Values estimated by a neural network for known or invented materials (not simulated directly):

Tl on top of HfO₂ was studied in ML-r2SCAN meta-GGA (remark: a learned potential made the glass), where its unrelaxed work of separation equals 0.29 J/m².
Fe3Hf on amorphous ZrO2 was studied in ML-r2SCAN meta-GGA (remark: a learned potential made the glass), where its unrelaxed work of separation equals 3.43 J/m².
Within ML-r2SCAN meta-GGA, largely disordered Al3Zr on amorphous SiO2 (remark: a learned potential made the glass) is found to have a unrelaxed work of separation of 1.12 J/m².
crystalline NbAlN₂ on top of ZrO₂ was studied in ML-r2SCAN meta-GGA (remark: a learned potential made the glass), where its unrelaxed work of separation equals 3.12 J/m².
AlPb on top of HfSiO₄ was studied in ML-r2SCAN meta-GGA (remark: a learned potential made the glass), where its unrelaxed work of separation equals 0.47 J/m².
Within ML-r2SCAN meta-GGA, crystalline Ti3Nb on amorphous Al2O3 with 2 O/nm² between them (remark: a learned potential made the glass) is found to have a unrelaxed work of separation of 3.56 J/m².
IrSb on top of SiO₂ was studied in ML-r2SCAN meta-GGA (remark: a learned potential made the glass), where its unrelaxed work of separation equals 0.04 J/m².
Cr₃Ti on top of Al₂O₃, with 4.5 interfacial O atoms per nm² was studied in ML-r2SCAN meta-GGA (remark: a learned potential made the glass), where its unrelaxed work of separation equals 2.53 J/m².